At the ML-r2SCAN level, Sr4O3 (R-3m) shows a hyperbolic window width of 0.471 eV.
At the ML-r2SCAN level, Mg5RuGa2 (P-4m2) shows a hyperbolic window width of 0.000 eV.
At the ML-r2SCAN level, Mg4Si2Ru (P6_3/mmc) shows a hyperbolic window width of 0.001 eV.
According to ML-r2SCAN, Ga9Ru5Ca2 (I4/mmm) has a hyperbolic window width of 0.000 eV.